These calculated values have been blurred a little, so none is exact

Within approximate hybrid DFT (HSE06), a Cd substitutional on Ga neighboring a Mn substitutional on Ga (Cd_Ga–Mn_Ga) in wurtzite GaN [P63mc] is found to have a pairing energy for neutral pair from neutral constituents (isolated defects minus complex) of 1.04 eV.

Sr on Hf's site next to interstitial H in monoclinic HfO2 [P21/c] was studied in approximate hybrid DFT (HSE06) (remark: the host may rearrange around Sr_Hf–H_i(+2); a lower state of Sr_Hf–H_i(+2) may be missing; the host may rearrange around Sr_Hf(+1)), where its pairing energy for Sr_Hf^{+} + H_i^{+} ⇌ (Sr_Hf–H_i)^{2+} (isolated defects minus complex) equals -0.14 eV.

Within approximate hybrid DFT (HSE06), C on O's site next to a vacancy of O in HfZrO4 [Pc] (an ordered alloy) is found to have a pairing energy for C_O^{2-} + V_O^{0} ⇌ (C_O–V_O)^{2-} (isolated defects minus complex) of 0.41 eV.

Within approximate hybrid DFT (HSE06), a C substitutional on B neighboring H at an interstitial site (C_B–H_i) in c-BN is found to have a (0/2−) defect level above the top of the valence band of 5.85 eV.